ML estimates for possibly hypothetical materials (not first-principles results).

Crystal, Method, Hole barrier from the film into the substrate [eV]
tetragonal CuGaSe₂(110) on a cubic InP(110) substrate, ML-r2SCAN+rVV10 with HSE06 band edges, 0.3
tetragonal Ba₂PbO₄(001) on an orthorhombic GeSe(100) substrate, ML-r2SCAN+rVV10 with HSE06 band edges, -2.0
cubic InSb(110) on an orthorhombic SrBi₂Ta₂O₉(100) substrate, ML-r2SCAN+rVV10 with HSE06 band edges, 3.0
"P21/m ZrS3(001) on Pn-3m SiC2N4(100), fit 2", ML-r2SCAN+rVV10 with HSE06 band edges, 0.9
Cmce Bi2TeO6(010) on P-3m1 SnSe2(0001), ML-r2SCAN+rVV10 with HSE06 band edges, -1.0
"chalcopyrite MgGeP₂(001) on a cubic ZnSe(100) substrate, coincidence cell 2", ML-r2SCAN+rVV10 with HSE06 band edges, 0.1
orthorhombic SrBi₂Ta₂O₉(100) on a monoclinic InTaO₄(110) substrate, ML-r2SCAN+rVV10 with HSE06 band edges, 0.5
"P6322 BaAl2O4(0001) on Fm-3m Na2Te(110), fit 3", ML-r2SCAN+rVV10 with HSE06 band edges, -2.5
B1 KF(100) on a tetragonal Ba₃SiO₅(112) substrate, ML-r2SCAN+rVV10 with HSE06 band edges, -4.3
cubic SrO(100) on a rhombohedral CaCN₂(011̄2) substrate, ML-r2SCAN+rVV10 with HSE06 band edges, -0.2
Fm-3m NaCl(110) on F-43m BN(110), ML-r2SCAN+rVV10 with HSE06 band edges, -0.9
Pca21 CoAsS(010) on Pm-3m BaSnO3(100), ML-r2SCAN+rVV10 with HSE06 band edges, 0.4
cubic KZnF₃(110) on an orthorhombic Cs₂S₃(010) substrate, ML-r2SCAN+rVV10 with HSE06 band edges, -4.4
I41/a CaZnF4(001) on Fddd Sc2Se3(001), ML-r2SCAN+rVV10 with HSE06 band edges, -5.1
skutterudite IrAs₃(100) on a cubic PbF₂(110) substrate, ML-r2SCAN+rVV10 with HSE06 band edges, 3.2
cubic RbBr(100) on an orthorhombic BaSiN₂(010) substrate, ML-r2SCAN+rVV10 with HSE06 band edges, -3.5